These calculated values have been blurred a little, so none is exact.

Turning to a complex of a C dopant on an O site and a Mo dopant on an In site in c-indium oxide (remark: a level of C_O–Mo_In may be missing), the approximate r2SCAN E(d = 4.98 Å) − E(nearest pair) for q = +1 (lowest found) amounts to about 2.38 eV.
For a system consisting of C on O's site next to interstitial H in α-quartz SiO2 (P3221), the approximate r2SCAN trap level E_t − E_v (+/0) is about 0.96 eV.
For reference, the approximate r2SCAN+rVV10 with HSE06 band edges conduction band offset (PbI2 relative to Mo0.5W0.5Te2) for a PbI2/Mo0.5W0.5Te2 van der Waals heterostructure is -0.51 eV.
Result for F solute in Ni at 700 K, approximate r2SCAN level, segregation energy at the most favourable site: -0.93 eV.
The segregation energy E_seg from the bulk obtained with approximate r2SCAN (Ansatz, unrelaxed, k points: 2) for Ga_Ge at the a-Ti0.50(Si,Ge)0.50/Si0.5Ge0.5 contact (plane 4, site 3, 1 Ge + 3 Si neighbours, sample 4) is about -0.03 eV.
Note that the approximate r2SCAN acceptor ionization energy (0/-) for P on Si's site next to a vacancy of C in 4H-SiC (P63mc) is about 2.7 eV.
In the approximate HSE06 description of Sn diffusing interstitially in zinc-blende aluminum arsenide (F-43m, neutral charge state), the three-dimensional migration energy is 1.09 eV.
For the metastable trap level E_t − E_v (2-/3-) for Mg on Zr's site next to Sc on Zr's site in monoclinic ZrO2 (P21/c), the approximate HSE06 value is 1.2 eV.
Our approximate r2SCAN estimate of the metastable trap level E_t − E_v (2+/+) for N on O's site next to Y on Al's site in α-Al2O3 (R-3c) is about 0.77 eV.
The approximate HSE06 number for the migration barrier along [0 0 1] of Cu diffusing interstitially in zircon-type hafnium silicate (I41/amd, 1+ charge state) is about 0.40 eV.
Applied to As- or P-site Sb at the In0.5Ga0.5As-on-InP(001) interface (areal density 1.43 × 10¹⁴ cm⁻²), approximate HSE06 gives the segregation energy from bulk In0.5Ga0.5As as about 0.1 eV.
